Surrogate-model predictions for materials that may not exist

crystal	space group	functional	net spin moment [μB per atom]
RbNp2F8	C2/m	ML-r²SCAN+U	0.620